Machine-learning estimates, not calculations

formula, theory, remark, ideal work of separation [J/m²]
P4/mmm CuAu(101) on R3m GeTe(11-20), ML-estimated r2SCAN+rVV10, this method failed a lab check: work of separation, 1.39
fcc Cu(100) grown on hexagonal Be(0001), ML-estimated r2SCAN+rVV10, -, 3.38